Estimated by a model fitted to DFT

We ran ML-estimated HSE06 hybrid DFT on Sr on Zn's site next to interstitial S in zinc-blende ZnS (F-43m) (remark: shallow levels aren't counted) and found that its (0/+) donor level above the valence band is 0.56 eV.
When Cl on C's site next to interstitial K in 4H-SiC (P63mc) is calculated with ML-estimated HSE06 hybrid DFT (remark: shallow levels aren't counted), the (3+/4+) transition level above the valence band is 1.17 eV.
When Lu on Mo's site next to interstitial F in 2H-MoS2 (P63/mmc) is calculated with ML-estimated HSE06 hybrid DFT (remark: shallow levels aren't counted), the (2-/-) double acceptor level above the valence band is 0.34 eV.
When a Mo_{Ga}-S_{O} pair in beta-Ga2O3 (C2/m) is calculated with ML-predicted HSE06 hybrid DFT (remark: shallow levels aren't counted), the (2+/3+) triple donor level above the valence band is 1.38 eV.
We ran ML-estimated HSE06 hybrid DFT on C on In's site next to a vacancy of In in bixbyite In2O3 (Ia-3) (remark: shallow levels aren't counted) and found that its (2-/0) transition level above the valence band is 1.84 eV.
We ran estimated HSE06 hybrid DFT on a V_{Al}-Cl_{i} pair in wurtzite AlN (remark: shallow levels aren't counted) and found that its (-/0) acceptor level above the valence band is 2.05 eV.
When a F_{O}-Ni_{i} pair in monoclinic HfO2 is calculated with estimated HSE06 hybrid DFT (remark: shallow levels aren't counted), the (0/+) donor level above the valence band is 4.98 eV.
We ran ML-HSE06 hybrid DFT on a F_{O}-Na_{i} pair in theta-Al2O3 (remark: shallow levels aren't counted) and found that its (0/2+) transition level above the valence band is 5.11 eV.
We ran estimated HSE06 hybrid DFT on a Ca_{C}-N_{i} pair in diamond (C) (remark: shallow levels aren't counted) and found that its (2-/-) double acceptor level above the valence band is 4.94 eV.
When B on Ga's site next to Ti on Ga's site in zinc-blende GaP (F-43m) is calculated with estimated HSE06 hybrid DFT (remark: shallow levels aren't counted), the (-/0) acceptor level above the valence band is 1.89 eV.
We ran ML-estimated HSE06 hybrid DFT on the complex formed by vanadium on the Ge site and a Si-site vacancy in zinc-blende SiGe (an ordered alloy) (remark: shallow levels aren't counted) and found that its (-/0) acceptor level above the valence band is 0.44 eV.
When an Y_{Zn}-Mn_{i} pair in indium gallium zinc oxide (InGaZnO4) (P2/m) (an ordered alloy) is calculated with estimated HSE06 hybrid DFT (remark: shallow levels aren't counted), the (4+/5+) transition level above the valence band is 0.15 eV.
When a Cl_{N}-S_{N} pair in wurtzite GaN is calculated with surrogate HSE06 hybrid DFT (remark: shallow levels aren't counted), the (+/3+) transition level above the valence band is 2.62 eV.
We ran ML-HSE06 hybrid DFT on a Fe_{Si}-H_{i} pair in diamond cubic Si (Fd-3m) (remark: shallow levels aren't counted) and found that its (0/+) donor level above the valence band is 0.69 eV.
When an Al_{Zn}-As_{Zn} pair in wurtzite ZnO is calculated with ML-HSE06 hybrid DFT (remark: shallow levels aren't counted), the (2+/3+) triple donor level above the valence band is 0.97 eV.
We ran ML-predicted HSE06 hybrid DFT on an Ag_{Ga}-Sn_{Ga} pair in ZB GaAs (remark: shallow levels aren't counted) and found that its (0/+) donor level above the valence band is 0 eV.
We ran surrogate HSE06 hybrid DFT on a Ti_{W}-V_{Se} pair in 2H-WSe2 (remark: shallow levels aren't counted) and found that its (2-/-) double acceptor level above the valence band is 0.79 eV.
We ran ML-HSE06 hybrid DFT on a P_{N}-Sc_{Si} pair in Si2N2O (Cmc21) (remark: shallow levels aren't counted) and found that its (3-/-) transition level above the valence band is 6.6 eV.
When a B_{Sn}-Te_{O} pair in rutile SnO2 (P42/mnm) is calculated with ML-HSE06 hybrid DFT (remark: shallow levels aren't counted), the (-/+) transition level above the valence band is 1.9 eV.
We ran ML-estimated HSE06 hybrid DFT on an O_{N}-Li_{i} pair in cubic BN (remark: shallow levels aren't counted) and found that its (0/+) donor level above the valence band is 3.64 eV.
We ran estimated HSE06 hybrid DFT on a Ga_{Te}-Ga_{Zn} pair in zinc-blende ZnTe (remark: shallow levels aren't counted) and found that its (0/+) donor level above the valence band is 0.12 eV.
We ran estimated HSE06 hybrid DFT on a W_{Zr}-F_{i} pair in monoclinic ZrO2 (P21/c) (remark: shallow levels aren't counted) and found that its (+/2+) double donor level above the valence band is 0.66 eV.
We ran ML-estimated HSE06 hybrid DFT on a Fe_{Zr}-Si_{Zr} pair in hafnium zirconium oxide (HfZrO4) (Pc) (an ordered alloy) (remark: shallow levels aren't counted) and found that its (-/0) acceptor level above the valence band is 1.26 eV.
When a Mg_{Ti}-Be_{i} pair in rutile TiO2 is calculated with ML-estimated HSE06 hybrid DFT (remark: shallow levels aren't counted), the (0/2+) transition level above the valence band is 0.37 eV.
We ran ML-HSE06 hybrid DFT on Ga on Si's site next to Na on Si's site in α-quartz SiO2 (P3221) (remark: shallow levels aren't counted) and found that its (4-/3-) transition level above the valence band is 5.15 eV.
We ran ML-estimated HSE06 hybrid DFT on a Ga_{Mg}-Fe_{i} pair in magnesium oxide (MgO) (Fm-3m) (remark: shallow levels aren't counted) and found that its (+/2+) double donor level above the valence band is 4.23 eV.
When a Fe_{Zn}-Mg_{Zn} pair in sphalerite ZnSe is calculated with ML-HSE06 hybrid DFT (remark: shallow levels aren't counted), the (0/+) donor level above the valence band is 0.29 eV.
When an O_{Ge}-Sb_{Ge} pair in diamond-cubic Ge is calculated with ML-HSE06 hybrid DFT (remark: shallow levels aren't counted), the (-/+) transition level above the valence band is 0.51 eV.